Machine-learning estimates for known or invented materials.

compound & space group & system & functional & remark & result \\
\hline
tetragonal Cu30PdPtO8 & P4/mmm & (113) slab & ML-DFT-r2SCAN & - & WF 5.00 eV \\
a-SiO2/(Sr,Sc)O_x/a-HfO2 (Sr:Sc = 75:25 in the interlayer) & - & - & ML-DFT-r2SCAN & a learned potential made the glass; this method failed a lab check; the HfO2 is largely crystalline & ΔV_T -0.958 V \\
monoclinic Ho2Si4CN6 & P21/c & - & ML-DFT-r2SCAN & - & G-modulus 110 GPa \\
Pb2ZnMnO4 & P21/c & - & ML-r2SCAN+U and HSE06 & - & electronic part of the relative permittivity (ε_el) 5.39 \\
TiO2(100) [P42/mnm]/Bi2S3(100) [Pnma] junction & - & - & ML-r2SCAN+rVV10 with HSE06 band edges & - & hole barrier from TiO2 into Bi2S3 -1.76 eV \\
mullite-type Bi2Ga4O9 & - & at a temperature of 300 K & ML-DFT-r2SCAN & - & isotopically pure lattice thermal conductivity 3.8 W/(m K) \\
melt-quenched amorphous Si18Se68S14 (at.%) & - & - & an ML model of a learned potential & - & density (d) 3.23 g/cm3 \\
tetragonal MnZn2 & I41/amd & - & ML-DFT-r2SCAN & - & estimated band gap 0.00 eV \\
ScSbS3 & Pnma & temperature: 300 & ML-r2SCAN+rVV10 & - & directionally averaged lattice thermal conductivity κ_l at 300 K for a monoisotopic composition (Peierls–Boltzmann equation, r2SCAN) 2.66 W/(m K) \\
SbCu & Cmmm & - & an ML model of the bands' velocities (r2SCAN, with PBEsol's spin-orbit correction) & - & ħω_p (r²SCAN) 6.76 eV \\
NaMgSi3N5 & P21 & - & ML-DFT-r2SCAN & - & electron band mass 0.42 m_e \\
Tl(0001) on a NaTaO3(001) (orthorhombic perovskite type) substrate & - & - & ML-r2SCAN+rVV10 & this method failed a lab check & interfacial work of separation 0.42 J/m² \\
monoclinic Li2TiS3 & C2/m & - & ML-DFT-r2SCAN & - & electron band mass 1.31 m_e \\
triclinic RbNbO3 & P-1 & (001) slab & ML-r2SCAN+rVV10 & - & ionization energy 4.37 eV \\
melt-quenched amorphous (Bi2O3)0.395(Al2O3)0.176(SiO2)0.319(Ta2O5)0.109 & - & - & ML-r2SCAN+rVV10 & a learned potential made the glass & formation energy -2.33 eV/atom \\
cubic Sr4P6N12Se & I-43m & (100) slab, from the bulk band edges & ML-DFT-r2SCAN & - & ionization energy 5.09 eV \\
rock-salt CuO & - & (100) slab & ML-r2SCAN+rVV10 & - & ionization energy 5.13 eV \\
Mg2Ni2Ga3 & C2/m & (001) surface & ML-DFT-r2SCAN & - & WF 4.00 eV \\
InxAl1−xP (x = 0.375)/AlxGa1−xP (x = 0.375) heterostructure on a (001) GaAs substrate & - & - & ML-HSE06 + spin-orbit coupling & this method failed a lab check & electron barrier from In0.375Al0.625P into Al0.375Ga0.625P -0.09 eV \\
tetragonal In16Se21S3 & P4 & - & ML-DFT-HSE06 & - & estimated band gap 1.18 eV \\
melt-quenched amorphous Ga5As31Se64 (at.%) & - & - & ML-r2SCAN+D3 & a learned potential made the glass & formation energy -0.08 eV/atom \\
orthorhombic Ca3Ga2N4 & Fmm2 & - & ML-DFT-r2SCAN & - & bulk elastic modulus 105 GPa \\
monoclinic Cs3ZnAgSeCl8 & P21 & - & ML-r2SCAN+rVV10 & - & hole mass 1.72 m_e \\
RuAl(110) on Sr-ended SrSnO3(010) (orthorhombic perovskite structure) & - & - & ML-r2SCAN+rVV10 with HSE06 band edges & - & electron Schottky barrier 0.20 eV \\
Al host with Zr solute at T = 900 K & - & - & ML-DFT-r2SCAN & - & grain boundary segregation free energy -0.42 eV \\
TlBiS2(10-14) [R-3m]/SiO2(10-10) [P3221] junction & - & - & ML-r2SCAN+rVV10 with HSE06 band edges & - & hole barrier from TlBiS2 into SiO2 3.62 eV \\
LaSi/AlP(001) interface & - & - & ML-r2SCAN with HSE06 band edges & this method failed a lab check & electron Schottky barrier 0.35 eV \\
monoclinic U2Co6Al19 & C2/m & (11-2) slab & ML-DFT-r2SCAN & - & WF 4.19 eV \\
Mo15WN16 & Cmmm & (041) surface & ML-RPBE & - & DFT-RPBE adsorption energy E_ads of H -0.68 eV \\
Rb2Co(Ca2P2O7)2·2H2O & P-1 & - & ML-r2SCAN+U and HSE06 & - & electronic part of the relative permittivity (ε_el) 2.61 \\
monolayer Sb2Te3 on As(0001) & - & - & ML-r2SCAN+rVV10 with HSE06 band edges & this method failed a lab check & electron Schottky barrier -0.11 eV \\
Ru(0001) on a La2SiO5(−101) (X1 oxyorthosilicate type) substrate & - & - & ML-r2SCAN+rVV10 & this method failed a lab check & interfacial work of separation 1.25 J/m² \\